amorphous Sn58In23Ga19 oxide; ML-r²SCAN+rVV10 (remark: a learned potential made the glass); density 6.48 g/cm3
amorphous Si80Al15Ca5 oxide; ML-r²SCAN+rVV10 (remark: a learned potential made the glass); density 2.33 g/cm3
amorphous ZrO<sub>1.217</sub>N<sub>0.522</sub>; ML-r²SCAN+rVV10 (remark: a learned potential made the glass); density 5.58 g/cm3
amorphous Sn53Y10Te37; ML-r²SCAN+rVV10 (remark: a learned potential made the glass); density 5.85 g/cm3
amorphous Zr<sub>75</sub>Cu<sub>25</sub>; ML-r2SCAN (remark: a learned potential made the glass); density 6.89 g/cm3
amorphous (Sc<sub>2</sub>O<sub>3</sub>)<sub>0.342</sub>(GeO<sub>2</sub>)<sub>0.658</sub>; ML-r²SCAN+rVV10 (remark: a learned potential made the glass); density 4.15 g/cm3
amorphous Fe33Co51P16; ML-r2SCAN (remark: a learned potential made the glass); density 7.85 g/cm3
amorphous (SnO<sub>2</sub>)<sub>0.783</sub>(SiO<sub>2</sub>)<sub>0.159</sub>(Ga<sub>2</sub>O<sub>3</sub>)<sub>0.058</sub>; ML-r²SCAN+rVV10 (remark: a learned potential made the glass); density 5.82 g/cm3
amorphous Al47Si27Hf26 oxynitride with 10% N; ML-r²SCAN+rVV10 (remark: a learned potential made the glass); density 4.87 g/cm3
amorphous (Ta<sub>2</sub>O<sub>5</sub>)<sub>0.4</sub>(Nb<sub>2</sub>O<sub>5</sub>)<sub>0.39</sub>(Ga<sub>2</sub>O<sub>3</sub>)<sub>0.21</sub>; ML-r²SCAN+rVV10 (remark: a learned potential made the glass); density 5.66 g/cm3
amorphous (HfO<sub>2</sub>)<sub>0.702</sub>(SnO<sub>2</sub>)<sub>0.234</sub>(La<sub>2</sub>O<sub>3</sub>)<sub>0.064</sub>; ML-r²SCAN+rVV10 (remark: a learned potential made the glass); density 8.38 g/cm3
amorphous (SiO<sub>2</sub>)<sub>0.701</sub>(P<sub>2</sub>O<sub>5</sub>)<sub>0.13</sub>(SrO)<sub>0.169</sub>; ML-r²SCAN+rVV10 (remark: a learned potential made the glass); density 2.65 g/cm3
amorphous Si72Ta18W10 oxide; ML-r²SCAN+rVV10 (remark: a learned potential made the glass); density 3.63 g/cm3
amorphous In38Sr35Ga27 oxide; ML-r²SCAN+rVV10 (remark: a learned potential made the glass); density 5.54 g/cm3
amorphous Sn49Sb28W23 oxide; ML-r²SCAN+rVV10 (remark: a learned potential made the glass); density 6.25 g/cm3
amorphous W<sub>5</sub>As<sub>18</sub>Se<sub>77</sub> (at.%); ML-r²SCAN+rVV10 (remark: a learned potential made the glass); density 4.43 g/cm3